| Compound | Space group | System | Theory | Remark | Result |
|---|---|---|---|---|---|
| (010) C12H20CoN10O6 surface | P-1 | from the bulk band edges | ML-HSE06 | - | ionization potential 6.2 eV |
| Pb2CoTeO6 | P-31c | - | ML-r2SCAN+U | - | effective hole mass 4 m_e |
| PtNiDy2O6 | P2_1/c | nickel–dysprosium anti-site defect pair, charge: 0 | ML-r2SCAN+U | - | E_f (close antisite pair) 2.4 eV |
| Pt3Ru9Pd8La8 | Cmcm | - | ML-r2SCAN | - | enthalpy of formation -0.6 eV per atom |
| Hf2Ga3/SiGe (100) interface | - | - | ML-r2SCAN with HSE06 band edges | this method failed a lab check | ΦBn 0.5 eV |
| beta-titanium | - | isolated Ge impurity | ML-r2SCAN | - | enthalpy of solution from the pure element -1.5 eV |
| (11-20) ZrNi3O5 surface | P3 | from the bulk band edges | ML-HSE06 | - | ionization potential 6.6 eV |
| AuZn/InAlP2 (110) interface | - | - | ML-r2SCAN | - | interfacial energy σ 0.6 J/m^2 |
| F-43m InSb(100) on I4/mmm NbGa3(112) | - | - | ML-r2SCAN+rVV10 | this method failed a lab check | work of separation per unit area 1.5 J/m^2 |
| Fm-3m Al(100) on R-3m Ca2PI(0001) | - | - | ML-r2SCAN+rVV10 with HSE06 band edges | this method failed a lab check | ΦBn 1.0 eV |
| yttrium niobate (YNbO4) | C2/c | neutral vacant Y site, Y-rich | ML-r2SCAN | - | defect formation enthalpy ΔHf 15.0 eV |
| La(111) on B-ended ScB2(11−21) (aluminium diboride structure) | - | - | ML-r2SCAN+rVV10 | this method failed a lab check | interface separation energy 3.6 J/m^2 |
| (NH4)2ThW6(S2)6(S6)S2I8Cl6 | P-1 | - | ML-HSE06+D3 | - | predicted electronic band gap 2.3 eV |
| Ti6CuSb4Pd9 | P4/mmm | - | ML-r2SCAN | - | enthalpy of formation -0.6 eV per atom |
| junction between β-Ga1.25Al0.75O3 and β-In0.25Al0.75GaO3, strained to β-Ga2O3 (010) | - | - | an ML model of a dielectric-dependent hybrid with spin–orbit coupling | this method failed a lab check | conduction band offset ΔEc (positive if lower in β-Al0.75Ga1.25O3) -0.3 eV |
| Cu3YBa4O9 | Pm-3n | yttrium–copper anti-site defect pair, charge: 0 | ML-r2SCAN | - | E_f (close antisite pair) 2.2 eV |
| Pd4Ta5Ti | P4/mmm | - | ML-r2SCAN | - | enthalpy of formation -0.3 eV per atom |
| amorphous Ti0.2Si0.8O2 on a Ga2AsSb substrate | - | - | ML-r2SCAN with hybrid band edges | a learned potential made the glass; this method failed a lab check | conduction band offset ΔEc (positive if lower in Ga2AsSb) 2.7 eV |
| InPt3Pd4 | C2/m | - | ML-r2SCAN | - | G-modulus 55 GPa |
| Ru4Ti3Ge | Pmmm | Ru vacancy migration, path: the easiest | ML-r2SCAN on a learned potential's paths | - | Em 3.3 eV |
| chromium (110) bonded to barium tungstate (101) | - | - | ML-r2SCAN+rVV10 | this method failed a lab check | interface separation energy 0.7 J/m^2 |
| Ca2Pd4Ag3 | Cmce | (010) surface | ML-r2SCAN | - | H adsorption energy (r2SCAN) -0.6 eV |
| manganese in iridium at 900 K | - | - | ML-r2SCAN | - | Gibbs free energy of grain boundary segregation -0.1 eV |
| potassium hexaiodotechnetate(IV) (K2TcI6) | P2_1/c | - | ML-r2SCAN+rVV10 | - | enthalpy of formation -0.9 eV per atom |